Surrogate-model predictions for possibly hypothetical materials (not first-principles results).

ML-DFT-r2SCAN run on Sr3Tc2WO9 in P4/mmm finished: estimated energy gap = 0.00 eV
ML-r²SCAN+rVV10 with HSE06 band edges run on LaScO3(010) with a CoAl(110) overlayer finished: electron Schottky barrier = 2.92 eV